Output of a DFT surrogate for materials that may not exist (not simulated directly):

compound	symmetry	theory	result
monoclinic La3O5	No. 11	ML-r2SCAN+rVV10	volume 16.5 A^3/atom
tetragonal SrCo2Ga2	No. 129	ML-DFT (r2SCAN)	absorptive part of the interband relative permittivity at 0.5 eV 58
orthorhombic dirubidium monofluorophosphate	No. 62	ML-DFT (r2SCAN)	Fröhlich coupling constant α for electrons 4.5
hexagonal Sr3Mg3Ir2Zn	No. 189	ML-DFT (r2SCAN)	cohesive energy E_c 3.09 eV atom⁻¹